Surrogate-model predictions.

At the ML-r2SCAN+rVV10 level, hexagonal WN (10-10) on cubic MgAl₂O₄ (110) (remark: this method failed a lab check) shows a work of separation of 1.34 J/m².
According to ML-r2SCAN+rVV10, Bi9 Sn4 in #63 has an estimated band gap of 0.00 eV.
According to ML-r2SCAN+U, the (1 1 0) facet of orthorhombic perovskite HoGaO₃ (from the bulk band edges) (remark: 4f levels left out) has an ionization energy of 7.13 eV.
At the ML-HSE06 level, Mn1 O7 Sr3 Ti1 in #107 shows an estimated band gap of 1.95 eV.
At the ML-HSE06 level, Nb vacancy in Mn3Al3NbSi2O14 in P321 (remark: further charges may be stable) shows a transition level above valence band (0/-1) of 1.05 eV.
At the ML-r2SCAN level, Au1 Mg1 P2 Rh1 in #156 shows a bulk modulus of 121 GPa.
At the ML-r2SCAN level, the (101) surface of SrWO4 in I41/a (from the bulk band edges) shows an ionization energy of 6.13 eV.
At the ML-r2SCAN level, YZn4Ge2 in C2/m shows an estimated band gap of 0.00 eV.
At the ML-r2SCAN and PBEsol+U level, Mg2 O3 Sn1 in #9 shows a static dielectric constant of 10.3.
According to ML-r2SCAN, Na6O(PO4)Br in F-43m has an estimated band gap of 3.03 eV.
According to ML-r2SCAN, Mo1 Nb12 O33 in #5 has a mean electron effective mass of 0.90 m_e.
According to ML-r2SCAN+rVV10, Fe(110) on ZrC(110) (rock salt structure) (remark: this method failed a lab check) has a work of separation of 4.39 J/m².
At the ML-r2SCAN level, Cd1 Se1 Te1 Zn1 in #156 (at 300 kelvin) shows an isotopically pure lattice thermal conductivity of 5.8 W/(m K).
At the ML-r2SCAN level, Ba2 Ge15 Ir4 Ni1 in #72 shows a plasma frequency of 2.26 eV.
At the ML-HSE06 with spin–orbit coupling level, the GaAs₁₋ₓSbₓ (x = 0.25)–InₓAl₁₋ₓP (x = 0.375) heterointerface, strained to Al₀.₄₃₇₅Ga₀.₅₆₂₅As (001) (remark: this method failed a lab check) shows a hole barrier from the first layer into the second of 1.19 eV.
At the ML-r2SCAN and HSE06 level, O6 Ru1 Sc1 Sr2 in #225 shows a static dielectric constant of 29.8.
At the ML-r2SCAN+rVV10 with HSE06 band edges level, the SiO₂ (101) (α-cristobalite structure)/Ag (111) interface shows an electron barrier of 3.64 eV.
According to ML-r2SCAN, the (0001) surface of AuPtBiGa in P-3m1 has a work function of 4.20 eV.
According to ML-r2SCAN, C49-TiSi2 on InAlP2(110) has an interface energy of 0.93 J/m².
At the ML-r2SCAN with HSE06 band edges level, the interface between MoPt₂Si₃ and β-Ga₂O₃ (-201) (remark: this method failed a lab check) shows an electron barrier of -0.05 eV.
At the ML-r2SCAN level, O3 Sc1 Sm1 in #73 shows a shear modulus of 67 GPa.
At the ML-r2SCAN level, the (10-11) facet of ordered Zr₀.₅Hf₀.₅N in #194 shows a work function of 3.31 eV.
At the ML-HSE06 with spin–orbit coupling level, the In₀.₁₈₇₅Ga₀.₈₁₂₅As₀.₈₁₂₅P₀.₁₈₇₅–AlₓGa₁₋ₓP (x = 0.1875) heterointerface, strained to GaAs (001) (remark: this method failed a lab check) shows an electron barrier from the first layer into the second of 0.07 eV.
According to ML-r2SCAN+U, LuBeAlO4 in Pnma has a bulk modulus of 189 GPa.